compound  space group  method  static dielectric constant ε<sub>0</sub>
Pa4V6Cr2W3O40  P21/c  ML-r2SCAN and r2SCAN+rVV10  13
Zr3TiO8  I-42m  ML-r2SCANh  39
STeO<sub>6</sub>  R-3, no. 148  ML-hybrid DFT (HSE06)  19
Ca<sub>2</sub>ZrHfN<sub>4</sub>  Aem2, no. 39  ML-DFT (r2SCAN)  61
Li<sub>6</sub>TaVO<sub>8</sub>  I-42m, no. 121  ML-DFT (r2SCAN)  8
BaMg(PO<sub>4</sub>)<sub>2</sub>  C2/m, no. 12  ML-r2SCAN+U and HSE06  9
BaSr2Li2AgSb3  Pc  ML-r2SCAN and r2SCAN+rVV10  17
Cs2GeF6  P42/mnm  ML-r2SCAN0  5.5
MgGaAlON<sub>2</sub>  Cmc2<sub>1</sub>, no. 36  ML-r2SCAN and r2SCAN+rVV10  8
ordered Ba<sub>0.75</sub>Ca<sub>0.25</sub>Se  P4/mmm, no. 123  ML-r2SCAN and r2SCAN+rVV10  15
NaLiBeF4  P63  ML-DFT (r2SCAN)  4.8
InPaO<sub>3</sub>  R3m, no. 160  ML-DFT (r2SCAN)  34
SrMg2Cd3SeS5  C2/c  ML-DFT (r2SCAN)  11
Li5Cd4Al2VS12  Pm  ML-r2SCANh  8
Sr<sub>2</sub>CeS<sub>4</sub>  Pcca, no. 54  ML-DFT (r2SCAN)  17
Ac<sub>4</sub>Ga<sub>6</sub>O<sub>15</sub>  Ima2, no. 46  ML-r2SCANh  19